Crystal & Space group & Case & Functional & Remark & Result \\
\hline
Cs₂K₃RbReF₁₀ & P2/m & - & ML-HSE & - & electronic permittivity 2.06 \\
amorphous silicon yttrium hafnium oxynitride (Y/(Si+Y+Hf) = 0.06, Hf/(Si+Y+Hf) = 0.03, N/(N+O) = 0.37) & - & - & ML-r²SCAN & a learned potential made the glass & estimated gap with tail states 3.29 eV \\
BaInHg & Pnma & - & ML-r²SCAN & - & bulk modulus 33.6 GPa \\
CuCdP₂O₇ & P-1 & - & ML-HSE & - & electronic permittivity 2.99 \\
AgInSe₂(101)/InAs(110) heterostructure & - & - & ML-r2SCAN+rVV10 with HSE06 band edges & - & valence offset (film less substrate) -0.36 eV \\
Ca₄TiAs₄ & P-43n & - & ML-r2SCAN and r2SCAN+rVV10 & - & static permittivity 15.8 \\
GeIrO₃(110) & Pmn2₁ & - & ML-r²SCAN & - & surface energy 0.98 J/m2 \\
hexagonal CdSe(11-20)/CuGdS₂(101) [I-42d] junction & - & - & ML-r2SCAN+rVV10 & this method failed a lab check & work of separation 0.62 J/m² \\
Cu₂ZnGeSe₄ & I-42m & Hᵢ center & ML-r2SCAN with HSE06 band edges & further charges may be stable & transition level above valence band (+1/0) 0.76 eV \\
Ca₂SiO₄ & Imma & - & ML-GGA-PBEsol & - & shear modulus 57 GPa \\
Ag2TiTeO6 & P-31c & - & ML-r²SCAN & - & hole mass 2.42 m_e \\
AlGaAs₂(110) covered by NbTe₂ & - & - & ML-r²SCAN & - & interface energy 0.86 J/m² \\
Sr₃InP₃(112) & Cmce & - & ML-r²SCAN & - & ionization energy 3.42 eV \\
Al alloyed with H (T = 500 K) & - & - & ML-r²SCAN & - & free energy of segregation to grain boundaries -0.20 eV \\
amorphous Y38Ga31Ta31 oxide & - & - & ML-r2SCAN+rVV10 & a learned potential made the glass & Young's modulus 106 GPa \\
amorphous Ba35Ni34Ca19Si12 oxide & - & - & ML-r2SCAN with HSE06's shift & a learned potential made the glass; this method failed a lab check & estimated Tauc gap 4.03 eV \\
amorphous Ta46Si33Al16Se5 oxide & - & - & an ML model of a learned potential & - & density 4.55 g/cm³ \\
a-Se₀.₄₄Sb₀.₃₆Ge₀.₂ & - & - & ML-r2SCAN+rVV10 & a learned potential made the glass & formation energy -0.08 eV/atom \\
Ba₃Y₁₅Si₉AuO₄₅ & P2₁/c & - & ML-r²SCAN & - & mean electron mass 16.6 m_e \\
ZnV₂O₆ & C2/m & - & ML-r²SCAN & - & mean electron mass 3.6 m_e \\
OsIr2 & Pmmn & - & ML-r²SCAN & without LO-TO splitting & top optical phonon 191 cm-1 \\
Cu₂Pm₂Se₃S & C2 & - & ML-r²SCAN & - & electronic permittivity 9.2 \\
SnGeS₂ & P2₁3 & - & ML-r2SCANh & without LO-TO splitting & top optical phonon 331 cm-1 \\
Na₃Sn₃IrPtRh & Pc & - & ML-r²SCAN & - & energy of formation -0.37 eV/atom \\